Estimated by a model fitted to DFT

With surrogate HSE06, we obtain for interstitial Be beside Si on the Ga site in β-Ga2O3 an association energy for Si_Ga(+1) + Be_i(0) → Si_Ga–Be_i(+1) of 0.06 eV.
Calculations on W on Hf's site next to W on Hf's site in HfO2 [Pca21] with surrogate HSE06 yield a binding energy for W_Hf(+1) + W_Hf(+2) → W_Hf–W_Hf(+3) of 0.07 eV.
Calculations on the nearest-neighbour configuration of the Ge_B substitutional defect and Si occupying one B site in cubic BN with ML-predicted HSE06 yield a neutral complex dissociation energy of 1.58 eV.
With ML-HSE06, we obtain for tungsten replacing a gallium atom beside lithium on the indium site in InGaZnO4 [P2/m] (an ordered alloy) a neutral-state association energy of 5.18 eV.
With surrogate HSE06, we obtain for P on Ga's site next to S on As's site in zinc-blende GaAs a E_B (neutral) of 0.84 eV.
With ML-HSE06, we obtain for Ge on C's site next to Sb on C's site in diamond a binding energy when E_F lies at the conduction band's bottom of -2.87 eV.
Calculations on the 1NN complex of Ag occupying one Si site with one S atom in place of a host Si atom in silicon with surrogate HSE06 yield a charge-neutral pair binding energy of 2.43 eV.
Calculations on O on P's site next to interstitial Mn in zinc-blende GaP with estimated HSE06 yield a binding energy for O_P(0) + Mn_i(0) → O_P–Mn_i(0) of 1.3 eV.
Calculations on Sc on the Ge site beside Mo in place of one Ge atom in quartz-type GeO2 with ML-estimated HSE06 yield a charge-neutral pair binding energy of 2.69 eV.
Calculations on a vacancy of Si next to interstitial Cr in SiGe, ordered as zinc blende (the real alloy is random) with ML-estimated HSE06 yield a binding energy for all-neutral constituents of 2.5 eV.
With estimated HSE06, we obtain for the first-neighbour pair formed by the O vacancy and Zn occupying one In site in bixbyite In2O3 an energy lowering upon pairing, Zn_In(0) + v_O(+2) → Zn_In–v_O(+2) of 0.85 eV.
With ML-predicted HSE06, we obtain for Ag on Zr's site next to a vacancy of Si in zircon-type ZrSiO4 a binding energy (positive if they attract) (between neutral defects) of 1.34 eV.
With surrogate HSE06, we obtain for a complex of one Li atom in an interstitial position and Sc at a site normally held by Si at nearest-neighbour separation in 4H-SiC a pair binding energy at total charge 0 of 0.99 eV.
Calculations on a single Ge atom replacing Ga and the N_Ga substitutional defect on neighbouring sites in wurtzite GaN [P63mc] with ML-predicted HSE06 yield a binding energy of the neutral pair of 1.33 eV.
Calculations on the 1NN complex of La substituting for Al with Al occupying one O site in α-Al2O3 with ML-predicted HSE06 yield a complex binding energy, Al_O(+1) + La_Al(0) → Al_O–La_Al(+1) of 1.53 eV.
With ML-estimated HSE06, we obtain for substitutional Y on the Al site paired with a single Be interstitial at nearest-neighbour distance in rhombohedral LaAlO3 a binding energy (positive if they attract) (Y_Al(0) + Be_i(0) → Y_Al–Be_i(0)) of 0.34 eV.
With ML-predicted HSE06, we obtain for the 1NN complex of one W atom in place of a host Hf atom with the Ag-on-Zr substitution in Hf0.5Zr0.5O2 in hafnia's polar orthorhombic form, with Hf and Zr in alternate (001) planes an association energy for Ag_Zr(0) + W_Hf(+2) → Ag_Zr–W_Hf(+2) of 0.36 eV.
With estimated HSE06, we obtain for C occupying one O site immediately neighbouring interstitial Na in hexagonal La2O3 [P-3m1] a binding energy of the complex formed via C_O(+4) + Na_i(+1) → C_O–Na_i(+5) of -0.23 eV.
With ML-HSE06, we obtain for scandium substituting for tin beside germanium substituting for tin in rutile SnO2 [P42/mnm] an energy released by the reaction Ge_Sn(+1) + Sc_Sn(+1) → Ge_Sn–Sc_Sn(+2) of 0.18 eV.
Calculations on a complex of a zinc atom occupying a germanium site and interstitial oxygen in diamond-cubic Ge with ML-estimated HSE06 yield a fixed-charge binding energy for Zn_Ge(-2) + O_i(0) + h⁺ → Zn_Ge–O_i(-1) of 0.13 eV.
Calculations on In on Al's site next to Mg on Al's site in wurtzite AlN with ML-estimated HSE06 yield a neutral-state association energy of 0 eV.
Calculations on substitutional Cu on the Zn sublattice paired with a N atom at an interstitial site in wurtzite ZnO with surrogate HSE06 yield a defect-pair binding energy for Cu_Zn(0) + N_i(+2) → Cu_Zn–N_i(+2) of 0.77 eV.
With ML-estimated HSE06, we obtain for the 1NN complex of a single B atom replacing Si with one Y atom in place of a host Si atom in alpha-quartz SiO2 [P3221] a binding energy (Fermi level at the valence band's top) of 1.58 eV.
With ML-predicted HSE06, we obtain for Ga on Mo's site next to Si on S's site in 2H-MoS2 a binding energy, neutral complex from neutral partners of 1.2 eV.